# Values estimated by a neural network for possibly hypothetical materials

monoclinic Ti$_2$Tl$_2$O$_7$ (P2$_1$/c); ML-r²SCAN with spin–orbit coupling; r2SCAN band gap with spin-orbit coupling: 1.8 eV
monoclinic TiCaY$_2$O$_6$ (P2$_1$/c); ML-r²SCAN with spin–orbit coupling; r2SCAN band gap with spin-orbit coupling: 3.8 eV
trigonal GePtTlH$_6$ (P312); ML-r²SCAN with spin–orbit coupling; r2SCAN band gap with spin-orbit coupling: 0.6 eV
hexagonal SnAgY$_3$Se$_7$ (P6$_3$); ML-r²SCAN with spin–orbit coupling; r2SCAN band gap with spin-orbit coupling: 1.4 eV
monoclinic Cd$_2$SO$_6$Na$_2$ (P2$_1$/c); ML-r²SCAN with spin–orbit coupling; r2SCAN band gap with spin-orbit coupling: 2.6 eV
Ga3PTe3 (Cc); ML-r²SCAN with spin–orbit coupling; r2SCAN band gap with spin-orbit coupling: 0.3 eV
triclinic C$_{14}$H$_9$IFe$_2$ (P$\bar{1}$); ML-r²SCAN with spin–orbit coupling; r2SCAN band gap with spin-orbit coupling: 2.1 eV
monoclinic SnBiF$_5$ (Cm); ML-r²SCAN with spin–orbit coupling; r2SCAN band gap with spin-orbit coupling: 3.1 eV
Cs6PbF8 (R-3); ML-r²SCAN with spin–orbit coupling; r2SCAN band gap with spin-orbit coupling: 4.9 eV
orthorhombic PtNa$_2$O$_2$ (Cmc2$_1$); ML-r²SCAN with spin–orbit coupling; r2SCAN band gap with spin-orbit coupling: 1.9 eV
monoclinic PSe$_2$ (C2); ML-r²SCAN with spin–orbit coupling; r2SCAN band gap with spin-orbit coupling: 1.4 eV
trigonal ScTaV$_2$O$_{12}$S (P$\bar{3}$); ML-r²SCAN with spin–orbit coupling; r2SCAN band gap with spin-orbit coupling: 2.7 eV